Estimates from a network trained on simulations

Calculations on Al2AsNiTi3 (#12) with ML-r2SCAN yield a ΔH_f of -0.66 eV atom⁻¹.
With ML-r2SCAN+U, we obtain for AsLiNpO6 (#2) a ΔH_f of -2.32 eV atom⁻¹.
With ML-HSE06, we obtain for lithium zirconium nitride (#164) a ΔH_f of -1.19 eV atom⁻¹.
Calculations on Ni4Rh5Ru (#123) with ML-r2SCAN yield a ΔH_f of 0.05 eV atom⁻¹.
Calculations on CoK3O3 (#11) with ML-r2SCAN+U+rVV10 yield a ΔH_f of -1.44 eV atom⁻¹.
With ML-r2SCAN, we obtain for Au2CuTi3 (#51) a ΔH_f of -0.32 eV atom⁻¹.
Calculations on Se4TeV (#12) with ML-r2SCAN+rVV10 yield a ΔH_f of -0.38 eV atom⁻¹.
With ML-r2SCAN, we obtain for BeIr2Se4 (Fd-3m) a ΔH_f of -0.49 eV atom⁻¹.
With ML-r2SCAN, we obtain for eulytite-type BGO a ΔH_f of -1.61 eV atom⁻¹.
With ML-r2SCAN, we obtain for Al2MgO6Zr (#146) a ΔH_f of -3.31 eV atom⁻¹.
With ML-r2SCAN, we obtain for CaKNi4P4 (#123) a ΔH_f of -0.74 eV atom⁻¹.
With ML-r2SCAN, we obtain for CFeNb3Si2 (#14) a ΔH_f of -0.59 eV atom⁻¹.
With ML-r2SCAN0, we obtain for Cs16F32Hg7Mg (#123) a ΔH_f of -2.57 eV atom⁻¹.
Calculations on GdPdSb (P63mc) with ML-r2SCAN yield a ΔH_f of -1.17 eV atom⁻¹.
Calculations on Ac3GeNaTe3 (#214) with ML-r2SCAN+rVV10 yield a ΔH_f of -1.54 eV atom⁻¹.
With ML-r2SCAN, we obtain for MgRu3 (#44) a ΔH_f of 0.04 eV atom⁻¹.
Calculations on AgAl2KS2Te2 (#90) with ML-r2SCAN+rVV10 yield a ΔH_f of -0.90 eV atom⁻¹.
With ML-r2SCAN, we obtain for Al8Hf3In3Mg4Pd3 (#2) a ΔH_f of -0.40 eV atom⁻¹.
With ML-r2SCAN+rVV10, we obtain for ordered MnSe1.5S0.5 (#6) a ΔH_f of -0.68 eV atom⁻¹.
Calculations on Dy2O11Te4Tl4 (#147) with ML-r2SCAN yield a ΔH_f of -1.61 eV atom⁻¹.
With ML-r2SCAN+U, we obtain for BaO14P4W2 (#15) a ΔH_f of -2.49 eV atom⁻¹.
Calculations on SiOF4 (Immm) with ML-r2SCAN yield a ΔH_f of -2.71 eV atom⁻¹.
With ML-r2SCAN+U, we obtain for FeO5V2 (#2) a ΔH_f of -2.26 eV atom⁻¹.
Calculations on AlAs2Co21RhW3Y2 (#157) with ML-r2SCAN yield a ΔH_f of -0.07 eV atom⁻¹.